Ti₁₆SiBiSb₄ (Immm)
functional: ML-r²SCAN
formation energy with SOC: -0.39 eV/atom

CaLaAgTe₂Se (Cmcm)
functional: ML-r²SCAN+rVV10
formation energy with SOC: -1.49 eV/atom

HfRh₆Sn (P4/mmm)
functional: ML-r²SCAN
formation energy with SOC: -0.54 eV/atom

VWRhCo (I4̄m2)
functional: ML-r²SCAN
formation energy with SOC: -0.10 eV/atom

Li3MgRu2Pt3 (Fmmm)
functional: ML-r²SCAN+rVV10
formation energy with SOC: -0.35 eV/atom

PbZrO₄ (Cmmm)
functional: ML-r²SCAN+rVV10
formation energy with SOC: -2.32 eV/atom

PtB3Nb8 (Immm)
functional: ML-r²SCAN
formation energy with SOC: -0.50 eV/atom

Bi₂SiInO₆ (P1)
functional: ML-r²SCAN+U
formation energy with SOC: -1.80 eV/atom